Surrogate-model predictions

4H-SiC, Al on Si's site next to I on C's site / ML-predicted HSE06 / defect-pair binding energy for Al_Si(-1) + I_C(+1) → Al_Si–I_C(0): 1.13 eV
monoclinic HfO2 in P21/c, interstitial Co paired with a N_i interstitial / estimated HSE06 / pair binding energy at total charge +3: -0.03 eV